{"compound": "Sr impurity in Ru at T = 800 K", "method": "ML-DFT (r2SCAN)", "grain-boundary segregation free energy ΔG_seg [eV]": -1.65}
{"compound": "Al17O21N3", "space_group": "P1", "system": "carbon substituting for nitrogen (C(N))", "method": "ML-hybrid DFT (HSE06)", "remark": "further charges may be stable", "acceptor ionization energy (0/1-) [eV]": 2.91}
{"compound": "double perovskite Y2NiMnO6", "system": "manganese vacancy defect (Vac(Mn))", "method": "ML-DD-RSH-CAM", "remark": "further charges may be stable", "transition level ε(1+/0) measured from the VBM [eV]": 1.49}
{"compound": "YPt2 (100) (Fd-3m)/Bi2Te3 (0001) (R-3m) interface", "method": "ML-r²SCAN+rVV10 with HSE06 band edges", "remark": "this method failed a lab check", "Schottky barrier height for electrons [eV]": -0.53}
{"compound": "ZrPt intermetallic", "space_group": "P4/mmm", "system": "neutral zirconium vacancy defect (Vac(Zr)), Zr-rich limit", "method": "ML-DFT (r2SCAN)", "defect formation energy [eV]": 1.84}
{"compound": "glassy Al0.39B0.41H0.2 (2.037 g/cc)", "method": "ML-DFT (r2SCAN)", "remark": "a learned potential made the glass", "zero-frequency dielectric constant": 13.4}
{"compound": "cobalt selenide CoSe", "space_group": "P6_3/mmc", "method": "ML-DFT (r2SCAN)", "remark": "without LO-TO splitting", "ω_max(Γ) [cm⁻¹]": 220}
{"compound": "CoCrIr6", "space_group": "P4/mmm", "method": "ML-DFT (r2SCAN)", "plasma frequency [eV]": 5.74}
{"compound": "NbBe intermetallic", "space_group": "Cmcm", "system": "(010) surface plane", "method": "ML-DFT (PBEsol)", "workfunction [eV]": 3.72}
{"compound": "strontium scandium oxide Sr3Sc2O6", "space_group": "I4/mmm", "system": "interstitial lithium atom (Li(i)), at the allowed chemical potentials that minimize its formation energy", "method": "ML-r²SCAN with HSE06 band edges", "remark": "further charges may be stable", "ΔH_f (E_F = E_VBM + E_g/2) [eV]": -0.68}
{"compound": "monolayer h-BN/V (110) interface", "method": "ML-r²SCAN+rVV10", "unrelaxed work of separation W_sep [J m⁻²]": 1.57}
{"compound": "Sr3Al2Si3O12", "space_group": "Ia-3d", "system": "praseodymium substituting for strontium (Pr(Sr))", "method": "ML-r²SCAN with HSE06 band edges", "remark": "further charges may be stable; 4f levels left out", "transition level ε(1+/0) measured from the VBM [eV]": 5.59}
{"compound": "strontium magnesium telluride SrMg2Te3", "space_group": "C2/m", "method": "ML-DFT (r2SCAN)", "ΔH_f [eV/atom]": -1.29}
{"compound": "amorphous Ge19P4Se59Te18", "method": "ML-r²SCAN+rVV10", "remark": "a learned potential made the glass", "formation energy E_f [eV/atom]": -0.09}
{"compound": "NaTaO3/Sr0.5Ca0.5Sn0.25Ti0.75O3 on AgSbO3(001)", "method": "an ML model of a dielectric-dependent hybrid with spin–orbit coupling", "remark": "this method failed a lab check", "VBM of NaTaO3 relative to Sr0.5Ca0.5Sn0.25Ti0.75O3 [eV]": -0.21}
{"compound": "junction between Al0.3125Ga0.6875Sb and AlAs0.3125Sb0.6875 on a (001) In0.75Al0.25As substrate", "method": "ML-HSE06 with spin–orbit coupling", "remark": "this method failed a lab check", "VBM of Al0.3125Ga0.6875Sb relative to AlAs0.3125Sb0.6875 [eV]": 0.57}
{"compound": "monolayer SnSe2 on Cu(100)", "method": "ML-r²SCAN+rVV10", "unrelaxed work of separation W_sep [J m⁻²]": 3.07}
{"compound": "lanthanum calcium nitride La2Ca3N4", "space_group": "C2/m", "method": "ML-DFT (r2SCAN)", "ΔH_f [eV/atom]": -1.13}
{"compound": "Mg2Be5N5", "space_group": "P63/mmc", "system": "neutral N vacancy, N-rich", "method": "ML-DFT (r2SCAN)", "defect formation energy [eV]": 0.83}
{"compound": "P-3m1 NiTe2(0001) on Cm AlGa3N4(010) [wurtzite (11-20)]", "method": "ML-r²SCAN+rVV10", "remark": "this method failed a lab check", "work of interfacial separation [J m⁻²]": 0.57}
{"compound": "lithium thallium fluoride Li3TlF6", "space_group": "P2_1/c", "system": "fluorine vacancy defect (Vac(F)), at the allowed chemical potentials that minimize its formation energy", "method": "ML-r²SCAN with HSE06 band edges", "remark": "further charges may be stable", "ΔH_f (E_F = E_VBM + E_g/2) [eV]": 0.37}
{"compound": "Y2Sc7As7O31", "space_group": "P1", "method": "ML-hybrid DFT (HSE06)", "high-frequency relative permittivity": 3.48}
{"compound": "Ge with a Si0.8Nb0.2O2.1 overlayer", "method": "ML-r²SCAN with hybrid band edges", "remark": "a learned potential made the glass; this method failed a lab check", "electron tunneling barrier [eV]": 2.68}
{"compound": "lanthanum yttrium magnesium antimonide LaYMg6Sb6", "space_group": "C2/m", "method": "ML-G0W0 with spin-orbit coupling", "predicted bandgap [eV]": 0.82}
{"compound": "double perovskite La2MgMnO6", "method": "ML-PBEsol+U", "remark": "without LO-TO splitting", "ω_max(Γ) [cm⁻¹]": 689}
{"compound": "calcium nickel oxide CaNi7O14", "space_group": "P-3", "method": "ML-r²SCAN+U", "electron effective mass m* [m₀]": 3.0}
{"compound": "YTiSbO6", "space_group": "P-1", "method": "ML-r²SCAN+rVV10", "predicted bandgap [eV]": 3.45}
{"compound": "junction between Ca0.5Pb0.5Zr0.25Ti0.75O3 and La0.5Bi0.5ScO3 on a (001) BaHf0.25Ti0.75O3 substrate", "method": "an ML model of a dielectric-dependent hybrid with spin–orbit coupling", "remark": "this method failed a lab check", "CBM of La0.5Bi0.5ScO3 relative to Ca0.5Pb0.5Zr0.25Ti0.75O3 [eV]": 1.08}
{"compound": "Ca4Hg3ZnHf8O24", "space_group": "Pmc2_1", "method": "ML-hybrid DFT (HSE06)", "predicted bandgap [eV]": 3.78}
{"compound": "a-SiO2/a-HfO2 interface with Ge–Sm oxide interlayer (cation ratio 50:50)", "method": "ML-DFT (r2SCAN)", "remark": "a learned potential made the glass; this method failed a lab check; the HfO2 is largely crystalline", "ΔVt [V]": -0.263}
{"compound": "Mg2Si (110) (Fm-3m) grown on RbDyO2 (10-14) (R-3m)", "method": "ML-r²SCAN+rVV10 with HSE06 band edges", "remark": "4f levels left out", "VBM of Mg2Si relative to RbDyO2 [eV]": 3.48}
{"compound": "glassy Ge0.27Si0.18S0.55", "method": "ML-DFT (r2SCAN)", "remark": "a learned potential made the glass", "zero-frequency dielectric constant": 9.7}